Estimated by a model fitted to DFT

{"formula": "beta-Ga₂O₃", "case": "complex of gallium-site scandium and a cobalt interstitial defect", "xc": "ML-DFT-HSE06", "remark": "shallow levels aren't counted", "trap level Et − Ev (+2/+1) [eV]": 2.47}
{"formula": "corundum (Al₂O₃)", "case": "complex of aluminum-site iron and aluminum-site titanium", "xc": "ML-DFT-HSE06", "remark": "shallow levels aren't counted", "trap level Et − Ev (+1/0) [eV]": 3.55}
{"formula": "ZrO2", "sg": "P21/c", "case": "N migration by the interstitial mechanism, monoclinic, charge +1", "xc": "estimated DFT-r2SCAN", "migration barrier [eV]": 2.45}
{"formula": "m-HfO₂", "case": "complex of hafnium-site nickel and a fluorine interstitial defect", "xc": "ML-DFT-HSE06", "remark": "shallow levels aren't counted", "trap level Et − Ev (+1/0) [eV]": 0.4}
{"formula": "wurtzite GaN", "sg": "P63mc", "case": "Ge on Ga's site next to interstitial Ga", "xc": "ML-DFT-HSE06", "E_bind ((Ge(Ga)–Gaᵢ)[0] from Ge(Ga)[+1] + Gaᵢ[+1] + 2 e⁻, positive if bound) [eV]": 0.37}
{"formula": "3C-SiC", "sg": "F-43m", "case": "complex of carbon-site nitrogen and a chromium interstitial defect", "xc": "surrogate DFT-HSE06", "remark": "shallow levels aren't counted", "trap level Et − Ev (+2/+1) [eV]": 1.31}
{"formula": "cubic Sc₂O₃", "sg": "Ia-3", "case": "complex of scandium-site titanium and an oxygen vacancy defect", "xc": "ML-estimated DFT-HSE06", "E_bind ((Ti(Sc)–Vac(O))[-1] from Ti(Sc)[-1] + Vac(O)[0], positive if bound) [eV]": 0.36}
{"formula": "garnet Al₅Y₃O₁₂", "sg": "Ia-3d", "case": "diffusion of interstitial tin, doubly positive", "xc": "estimated DFT-r2SCAN", "migration barrier [eV]": 0.93}
{"formula": "alpha-quartz SiO₂", "sg": "P3₂21", "case": "complex of silicon-site lithium and silicon-site zirconium", "xc": "estimated DFT-HSE06", "remark": "shallow levels aren't counted", "trap level Et − Ev (-2/-3) [eV]": 4.51}
{"formula": "diamond-cubic Si", "sg": "Fd-3m", "case": "zinc–vacancy pair moving on the silicon sublattice, doubly negative", "xc": "ML-predicted DFT-r2SCAN", "migration barrier [eV]": 1.41}
{"formula": "c-In₂O₃", "case": "complex of indium-site manganese and a cobalt interstitial defect", "xc": "ML-DFT-HSE06", "E_bind (EF at the CBM, positive if bound) [eV]": 0.34}
{"formula": "zinc blende GaP", "sg": "F-43m", "case": "complex of a gallium vacancy defect and a cobalt interstitial defect", "xc": "surrogate DFT-HSE06", "remark": "shallow levels aren't counted", "trap level Et − Ev (+1/0) [eV]": 0.01}
{"formula": "zircon-type HfSiO₄", "case": "complex of oxygen-site carbon and hafnium-site strontium", "xc": "estimated DFT-HSE06", "E_bind ((C(O)–Sr(Hf))[-1] from C(O)[+1] + Sr(Hf)[-2], positive if bound) [eV]": 1.31}
{"formula": "hexagonal La₂O₃", "case": "complex of lanthanum-site tin and a lanthanum vacancy defect", "xc": "estimated DFT-HSE06", "remark": "shallow levels aren't counted", "trap depth Ec − Et (0/-2) [eV]": 3.84}
{"formula": "c-BN", "case": "complex of boron-site molybdenum and nitrogen-site oxygen", "xc": "estimated DFT-HSE06", "remark": "shallow levels aren't counted", "trap level Et − Ev (+3/+2) [eV]": 0.9}
{"formula": "2H-MoS2", "sg": "P63/mmc", "case": "C on S's site next to Na on Mo's site", "xc": "ML-estimated DFT-HSE06", "E_bind ((C(S)–Na(Mo))[-1] from C(S)[0] + Na(Mo)[-1], positive if bound) [eV]": 1.39}
{"formula": "bulk 2H-WS₂", "sg": "P6₃/mmc", "case": "diffusion of interstitial tin, net charge 0", "xc": "ML-predicted DFT-r2SCAN", "migration barrier [eV]": 1.12}
{"formula": "diamond (C)", "case": "complex of a substitutional boron atom and a substitutional silicon atom", "xc": "ML-DFT-HSE06", "remark": "shallow levels aren't counted", "trap level Et − Ev (+1/0) [eV]": 0.29}
{"formula": "wurtzite AlN", "sg": "P6₃mc", "case": "complex of aluminum-site carbon and aluminum-site silicon", "xc": "estimated DFT-HSE06", "E_bind (neutral pair from neutral constituents, positive if bound) [eV]": 2.62}
{"formula": "2H-WSe₂", "case": "complex of tungsten-site arsenic and a manganese interstitial defect", "xc": "ML-predicted DFT-HSE06", "E_bind ((As(W)–Mnᵢ)[+2] from As(W)[0] + Mnᵢ[+2], positive if bound) [eV]": 1.3}
{"formula": "Si2N2O", "sg": "Cmc21", "case": "S on O's site next to a vacancy of O", "xc": "ML-predicted DFT-HSE06", "E_bind ((S(O)–Vac(O))[+2] from S(O)[0] + Vac(O)[+2], positive if bound) [eV]": 0.33}
{"formula": "rutile GeO₂", "sg": "P4₂/mnm", "case": "diffusion of interstitial iron, singly positive", "xc": "estimated DFT-r2SCAN", "migration barrier [eV]": 0.4}
{"formula": "B1 MgO", "case": "complex of magnesium-site boron and a potassium interstitial defect", "xc": "ML-predicted DFT-HSE06", "E_bind (EF at the VBM, positive if bound) [eV]": 0.26}
{"formula": "ordered Hf₀.₅Zr₀.₅O₂", "sg": "Pc", "case": "complex of an oxygen antisite on the hafnium site and a hafnium vacancy defect, ordered alloy", "xc": "ML-predicted DFT-HSE06", "remark": "shallow levels aren't counted", "trap depth Ec − Et (-1/-2) [eV]": 3.92}